Crystal & Space group & Theory & m_e* [m_e] \\
\hline
AgBr16LiTl4U2 & P3, #143 & ML-r2SCAN+U+rVV10 & 22 \\